Approximate values: calculated results with some random noise added.

Approximate r2SCAN segregation energy (from the interior of Ge) for S incorporated on Ge or Si sites at the boundary between the Ge layer and the underlying Si(110) (at a coverage of 1.59 × 10¹⁴ atoms cm⁻²): about 0.0 eV.
If approximate r2SCAN is used for Sn in place of Ge or Si at the interface of Si0.5Ge0.5 on Si(001) (0.84×10¹⁴ per cm²) (remark: the alloy is an ordered stand-in), the resulting segregation energy (from the interior of Si) is about 0.0 eV.
Q: What is the approximate r2SCAN segregation energy (from the interior of Si) for the Br interstitial at the interface between Si0.5Ge0.5 and the Si(111) substrate (at a coverage of 0.65 × 10¹⁴ atoms cm⁻²) (remark: another sort of site lies lower; the alloy is an ordered stand-in)? A: about -0.34 eV.
In the case of a complex of Ga at the Zr position and Al at the Zr position (Ga(Zr)–Al(Zr)) in monoclinic zirconium(IV) oxide (No. 14), the transition level above valence band (0/-2) from approximate r2SCAN is about 0.3 eV.
As for 1L-MoSeTe/1L-WSSe, the electron barrier from the lower sheet into the upper with approximate r²SCAN+rVV10 with HSE06 band edges comes out at about -0.6 eV.
Using approximate r2SCAN, we find that the segregation energy (from the interior of GaAs) for substitutional Fe on the Al or Ga site at the Al0.25Ga0.75As/GaAs(001) heterointerface (at a coverage of 1.56 × 10¹⁴ atoms cm⁻²) is 0.00 eV.
For reference, the approximate r²SCAN+rVV10 with HSE06 band edges valence offset (film less substrate) for a SrHfO3(001) (Pnma)/MgAl2O4(110) (Fd-3m) heterostructure is about 0.43 eV.
